According to ML-PBEsol + SOC, tetragonal Th2Ga2Ni2Ge4Pt7 (P4/nmm) has a phonon-limited resistivity at 300 K of 49 μΩ cm. At the ML-PBEsol + SOC level, hexagonal InVSe2 (P-6m2) shows a phonon-limited resistivity at 300 K of 85 μΩ cm. At the ML-r2SCAN+rVV10 level, an orthorhombic Sc3InGa4P8(110) slab (Pmc21) shows a surface energy of 0.90 J/m2. According to ML-DFT-r2SCAN, orthorhombic Ca3RuCu2 (Pmmm) has a formation energy of 0.02 eV/atom. At the ML-r2SCAN+rVV10 level, a-Ca0.67C0.16N0.1H0.07 (2.771 g/cc) (remark: a learned potential made the glass) shows a Young's modulus of 54 GPa. According to an ML model of the study of adsorption in HSE06+D4 (starting from r2SCAN+rVV10's structures), the (101) surface of SrAgScSe3 (Pnma) has an adsorption energy of O by HSE06+D4 of 0.80 eV. At the ML-r2SCAN+rVV10 with HSE06 band edges level, the layered LiNbO2(0001)/orthorhombic SrH2(100) heterojunction shows a valence offset (film less substrate) of 2.88 eV. According to ML-r2SCAN with HSE06 band edges, a nitrogen substitutional on oxygen in monoclinic Li3TlGa2O6 (Pc) (remark: further charges may be stable) has a transition level above valence band (+1/0) of 1.06 eV. According to ML-DFT-r2SCAN, the (0001) surface of Ni6ZnGa5 (P-6m2) has an adsorption energy of CH3 by r2SCAN of 0.41 eV. At the ML-DFT-r2SCAN level, a-Al0.75Y0.16Si0.09O1.545 (remark: a learned potential made the glass) shows a formation energy of -3.22 eV/atom. At the ML-DFT-r2SCAN level, crystalline HfTa/amorphous ZrO2, with 4.5 interfacial O atoms per nm² (remark: a learned potential made the glass) shows a unrelaxed work of separation of 3.66 J/m². At the ML-r2SCAN+rVV10 with HSE06 band edges level, the cubic ZnSe(100)/cubic ZnGa2O4(110) heterojunction shows a valence offset (film less substrate) of 2.60 eV.